Estimated by a model fitted to DFT

1. orthorhombic V<sub>6</sub>Si<sub>5</sub> (010)/rhombohedral KLaO<sub>2</sub> (10-14) junction: ML-predicted r2SCAN+rVV10 (remark: this method failed a lab check: work of separation) W<sub>sep</sub> 1.1 J m-2
2. R-3m Bi(01-12) on Pm-3m NdCd(111): ML-predicted r2SCAN+rVV10 W<sub>sep</sub> 1.7 J m-2
3. hexagonal Ta<sub>2</sub>GaC (0001)/A15 Nb<sub>3</sub>Au (100) junction: ML-predicted r2SCAN+rVV10 W<sub>sep</sub> 5 J m-2
4. B35 CoSn (20-21)/orthorhombic TiSi (210) junction: ML-predicted r2SCAN+rVV10 W<sub>sep</sub> 2.6 J m-2
5. interface between Bi (0001) and rock salt-structured TaC (001): ML-predicted r2SCAN+rVV10 (remark: this method has passed no lab check, and failed one on pairs that react) W<sub>sep</sub> 0.8 J m-2
6. cubic HfW<sub>2</sub> (100)/3C-Ag (111) junction: ML-predicted r2SCAN+rVV10 W<sub>sep</sub> 3.1 J m-2
7. tetragonal Ir<sub>3</sub>Si (001)/orthorhombic Gd<sub>3</sub>NbO<sub>7</sub> (010) junction: ML-predicted r2SCAN+rVV10 (remark: this method failed a lab check: work of separation) W<sub>sep</sub> 1.6 J m-2
8. cubic RuAl (110)/CaCu5-type YCo<sub>5</sub> (11-21) junction: ML-predicted r2SCAN+rVV10 W<sub>sep</sub> 3.9 J m-2
9. rhombohedral Ti<sub>8</sub>C<sub>5</sub> (01-15)/hexagonal AlN (10-10) junction: ML-predicted r2SCAN+rVV10 (remark: this method failed a lab check: work of separation) W<sub>sep</sub> 3.1 J m-2
10. D8m W<sub>5</sub>Si<sub>3</sub> (110)/hexagonal Zn (0001) junction: ML-predicted r2SCAN+rVV10 W<sub>sep</sub> 2.8 J m-2
11. cubic Fe (100)/cubic Laves phase NdMg<sub>2</sub> (100) junction: ML-predicted r2SCAN+rVV10 W<sub>sep</sub> 2.8 J m-2
12. β-Ta<sub>2</sub>N (0001)/cubic CaTe (100) junction: ML-predicted r2SCAN+rVV10 (remark: this method failed a lab check: work of separation) W<sub>sep</sub> 1.6 J m-2
13. delafossite PtCoO<sub>2</sub> (0001)/rhombohedral CdCl<sub>2</sub> (0001) junction: ML-predicted r2SCAN+rVV10 (remark: this method failed a lab check: work of separation) W<sub>sep</sub> 1.4 J m-2
14. orthorhombic HfSi (001)/polar orthorhombic ZrO<sub>2</sub> (100) junction: ML-predicted r2SCAN+rVV10 (remark: this method failed a lab check: work of separation) W<sub>sep</sub> 1.9 J m-2
15. defect chalcopyrite ZnIn<sub>2</sub>Se<sub>4</sub> (100)/tetragonal AgIn<sub>5</sub>Se<sub>8</sub> (001) junction: ML-predicted r2SCAN+rVV10 W<sub>sep</sub> 0.3 J m-2
16. orthorhombic Nb<sub>2</sub>B<sub>3</sub> (010)/tetragonal ZnF<sub>2</sub> (110) junction: ML-predicted r2SCAN+rVV10 (remark: this method failed a lab check: work of separation) W<sub>sep</sub> 1.8 J m-2
17. hexagonal Sr (10-10)/ferroelectric orthorhombic HfO<sub>2</sub> (100) junction: ML-predicted r2SCAN+rVV10 (remark: this method failed a lab check: work of separation) W<sub>sep</sub> 1.2 J m-2
18. hexagonal MoS<sub>2</sub> (0001)/hexagonal Na<sub>3</sub>Sb (0001) junction: ML-predicted r2SCAN+rVV10 W<sub>sep</sub> 0.5 J m-2
19. cubic MgAu (110)/cubic InP (110) junction: ML-predicted r2SCAN+rVV10 (remark: this method failed a lab check: work of separation) W<sub>sep</sub> 1.3 J m-2
20. trigonal Cs<sub>2</sub>PtC<sub>2</sub> (10-10)/orthorhombic Ag<sub>2</sub>SO<sub>4</sub> (001) junction: ML-predicted r2SCAN+rVV10 W<sub>sep</sub> 0.6 J m-2
21. B2 HoHg (110)/cubic TiC (100) junction: ML-predicted r2SCAN+rVV10 W<sub>sep</sub> 2.3 J m-2
22. orthorhombic ZrGeTe<sub>4</sub> (010)/orthorhombic La<sub>2</sub>TiO<sub>5</sub> (001) junction: ML-predicted r2SCAN+rVV10 W<sub>sep</sub> 0.7 J m-2
23. hexagonal ZnO (11-20)/antifluorite K<sub>2</sub>Te (111) junction: ML-predicted r2SCAN+rVV10 W<sub>sep</sub> 0.5 J m-2
24. tetragonal WSi<sub>2</sub> (101)/B2 TbZn (110) junction: ML-predicted r2SCAN+rVV10 W<sub>sep</sub> 3.1 J m-2